Estimated by a model fitted to DFT

When a film of NiAl (110) on Ta-terminated TaN (101̄1) (tungsten carbide structure) is calculated with ML-estimated r²SCAN+rVV10 (remark: this method has passed no lab check, and failed one on pairs that react), the separation work is 3.7 J/m^2.